These calculated values have been blurred a little, so none is exact

approximate HSE06 predicts that an interstitial H atom directly beside Mg at a site normally held by Ga in zinc-blende GaP has a binding energy (Fermi level at the valence band's top) of 0.8 eV. approximate HSE06 gives P on Ge's site next to a vacancy of Ge in α-quartz GeO2 [P3121] (remark: P_Ge–v_Ge(-3) may not be converged; P_Ge–v_Ge can rearrange into a lower defect; v_Ge(-4) may not be converged; v_Ge can rearrange into a lower defect) a reaction energy gain for P_Ge(+1) + v_Ge(-4) → P_Ge–v_Ge(-3) of 3.08 eV. approximate HSE06 predicts that a single N atom replacing O directly beside the Zr-on-In substitution in bixbyite In2O3 (remark: N_O–Zr_In(+3) has rearranged away from the named sites) has a binding energy (positive if they attract) (N_O(+2) + Zr_In(+1) → N_O–Zr_In(+3)) of -0.73 eV. approximate HSE06 predicts that the first-neighbour pair formed by N on the As sublattice and a vacancy left by a missing As atom in zinc-blende GaAs (remark: N_As–v_As can rearrange into a lower defect; v_As can rearrange into a lower defect) has a complex binding energy, N_As(0) + v_As(+1) → N_As–v_As(+1) of -0.15 eV.